Surrogate-model predictions

## WC-type ZrTe(10-11) on rhombohedral TlSbTe<sub>2</sub>(11-20)
ML-estimated r2SCAN+rVV10 results
remark: this method failed a lab check: work of separation
separation work: 1.6 J/m2

## bcc Li(110) on hexagonal perovskite Ba<sub>5</sub>Nb<sub>4</sub>O<sub>15</sub>(0001)
ML-estimated r2SCAN+rVV10 results
remark: this method failed a lab check: work of separation
separation work: 1.5 J/m2

## CsCl-type NdZn(100) on bcc V(111)
ML-estimated r2SCAN+rVV10 results
separation work: 3.4 J/m2

## monoclinic Zn<sub>2</sub>V<sub>2</sub>O<sub>7</sub>(111) on trigonal ZrS<sub>2</sub>(0001)
ML-estimated r2SCAN+rVV10 results
separation work: 0.2 J/m2

## L10 NbIr(110) on rutile IrO<sub>2</sub>(101)
ML-estimated r2SCAN+rVV10 results
separation work: 4.6 J/m2

## tetragonal CoPt(101) on tetragonal W<sub>5</sub>Si<sub>3</sub>(110)
ML-estimated r2SCAN+rVV10 results
separation work: 4.2 J/m2

## P4/mmm FePd(101) on I4/mmm La2BiO2(103)
ML-estimated r2SCAN+rVV10 results
separation work: 1.6 J/m2

## hexagonal Pt<sub>2</sub>Si<sub>3</sub>(0001) on orthorhombic BaI<sub>2</sub>(101)
ML-estimated r2SCAN+rVV10 results
remark: this method failed a lab check: work of separation
separation work: 0.5 J/m2

## orthorhombic VB(010) on B2 TiTc(100)
ML-estimated r2SCAN+rVV10 results
separation work: 8.2 J/m2

## tetragonal Fe<sub>2</sub>B(001) on cubic LaZn(100)
ML-estimated r2SCAN+rVV10 results
separation work: 3.6 J/m2

## Y<sub>2</sub>Si<sub>2</sub>O<sub>7</sub>(111) covered by Ce(001)
ML-estimated r2SCAN+rVV10 results
remark: this method failed a lab check: a work of adhesion's change between two substrates
ideal work of separation (W<sub>sep</sub>): 1.4 J/m2

## hexagonal Ru(0001) on Pu2C3-type Y<sub>2</sub>C<sub>3</sub>(110)
ML-estimated r2SCAN+rVV10 results
separation work: 2.9 J/m2

## R3m Ga3PO7(11-20) on I4/mmm Rb2CaH4(001)
ML-estimated r2SCAN+rVV10 results
separation work: 1.4 J/m2

## antifluorite Rh<sub>2</sub>P(111) on cubic GaSb(110)
ML-estimated r2SCAN+rVV10 results
remark: this method failed a lab check: work of separation
separation work: 1.6 J/m2

## CsCl-type TmTl(100) on orthorhombic Pd<sub>3</sub>B(001)
ML-estimated r2SCAN+rVV10 results
separation work: 3.6 J/m2

## Pm-3n Mo3Si(100) on R-3c IrF3(10-14)
ML-estimated r2SCAN+rVV10 results
remark: this method failed a lab check: work of separation
separation work: 4.2 J/m2